Co1 Ge7 Na1 Ni5 (space group Pmm2) | ML-DFT (r2SCAN) | formation enthalpy: -0.2 eV per atom
Hf1 Sb1 Zr2 (space group Cmcm) | ML-DFT (r2SCAN) | bulk modulus B: 112 GPa
Mn1 Pt1 S4 (space group C2/m), Cl_S center, at the chemical potential limit most favorable to the defect | ML-r²SCAN+rVV10 with HSE06 band edges (remark: further charges may be stable) | E_form (EF at midgap): 0.7 eV
Ni1 Sr2 W2 (112) (space group Immm) | ML-RPBE | RPBE-calculated oxygen adsorption energy ΔE_O*: -2.2 eV
ordered MgSiAs0.5P1.5 (space group C2), Se_P center, at the chemical potential limit most favorable to the defect | ML-r²SCAN with HSE06 band edges (remark: further charges may be stable) | E_form (EF at midgap): 0.8 eV
SrYGaO4 (space group Pnma) | ML-HSE06 with spin-orbit coupling | estimated electronic band gap: 5.1 eV
Cd2 O8 Te3 (space group C2/c) | ML-DD-r²SCANH with spin-orbit coupling | estimated electronic band gap: 5.5 eV
Te(HCO2)3 (space group R3m) | ML-hybrid DFT (HSE06) | estimated electronic band gap: 3.0 eV
Ge3 S1 Te2 (space group P-3m1) | ML-rVV10 | estimated electronic band gap: 0.0 eV
Co2 Ga3 In3 Mn3 (space group Pmna) | ML-DFT (r2SCAN) | bulk modulus B: 86 GPa
tetragonal HfO2 (101)/hexagonal GaN (10-10) heterostructure, lattice match 2 | ML-r²SCAN+rVV10 with HSE06 band edges | Ev(HfO2) - Ev(GaN): -1.9 eV
ordered SrRh2Zn0.5Mg1.5 (space group P-4m2) | ML-DFT (r2SCAN) | free-carrier plasma frequency: 3.4 eV
Mg6 S3 Se1 Te2 (space group P4/mmm) | ML-DFT (r2SCAN) | total (electronic + ionic) dielectric constant: 20
Co10 Hf1 La1 (space group Pmmm) | ML-DFT (r2SCAN) | bulk modulus B: 149 GPa
melt-quenched amorphous HfO2–Al2O3–La2O3–SiO2 (59.1 mol% HfO2, 18.8 mol% Al2O3, 15.4 mol% La2O3, 6.7 mol% SiO2) | ML-r²SCAN+rVV10 (remark: a learned potential made the glass) | material density: 6.8 g/cm^3
TiN (001)/CaWO4 (112) interface | ML-r²SCAN+rVV10 with HSE06 band edges | Schottky barrier to the conduction band: 0.6 eV
ferroelectric orthorhombic HfO2 (110)/BaTiSi3O9 (0001) heterostructure | ML-r²SCAN+rVV10 with HSE06 band edges | Ev(HfO2) - Ev(BaTiSi3O9): -0.1 eV
Co(0001) on Ca-ended CaSnO3(010) (orthorhombic perovskite structure) | ML-r²SCAN+rVV10 with HSE06 band edges | Schottky barrier to the conduction band: 0.5 eV
In9 Si5 (0001) (space group P63/m) | ML-DFT (r2SCAN) | surface formation energy: 0.4 J/m²
melt-quenched amorphous ZnO–HfO2–Al2O3–ZrO2 (67.7 mol% ZnO, 15.9 mol% HfO2, 5.8 mol% Al2O3, 10.6 mol% ZrO2) | ML-r²SCAN+rVV10 (remark: a learned potential made the glass) | energy of formation ΔEf: -2.4 eV per atom
Ca2 O7 S2 (001) (space group P-1) | ML-DFT (r2SCAN) | surface formation energy: 0.3 J/m²
β-Ga2O3/β-Al0.75In0.5Ga0.75O3 heterojunction, pseudomorphic on β-Al0.75In0.25GaO3(−201) | an ML model of a dielectric-dependent hybrid + spin-orbit coupling (remark: this method failed a lab check) | Ev(β-Ga2O3) - Ev(β-Al0.75In0.5Ga0.75O3): -0.3 eV
RbPdH2 (space group Cmcm) | ML-DFT (r2SCAN) | free-carrier plasma frequency: 3.1 eV
Ag1 Lu1 Se2 (space group P212121) | ML-r²SCAN+rVV10 (remark: without LO-TO splitting) | highest Γ-point phonon frequency: 207 cm⁻¹
InAl4 (space group P-3), (3-2-11) surface | ML-DFT (r2SCAN) | vacuum work function: 4.0 eV
TiN (100) on a tetragonal ZrO2 (001) substrate | ML-r²SCAN+rVV10 with HSE06 band edges (remark: this method failed a lab check) | Schottky barrier to the conduction band: 0.9 eV
Al1 Mn3 V2 (110) (space group Cmmm) | ML-DFT (r2SCAN) | vacuum work function: 4.0 eV
HfGa3/CdS (10-10) | ML-DFT (r2SCAN) | interface energy: 0.4 J/m²
Ge1 O10 S4 (space group Pa-3), F_O center | ML-hybrid DFT (HSE06) (remark: further charges may be stable) | (+/0) CTL above the VBM: 2.4 eV
Al1 N1 O2 Si1 (001) (space group Pca21), from the bulk band edges | ML-hybrid DFT (HSE06) | ionisation energy: 8.4 eV
In4 Si2 Y1 (space group Pnnm), v_Y⁰ center, Y-rich conditions | ML-DFT (r2SCAN) | E_form: 2.9 eV
Ce1 Li2 Sr1 Te4 (space group P2/m) | ML-r²SCAN+rVV10 | CBM effective mass: 29 m_e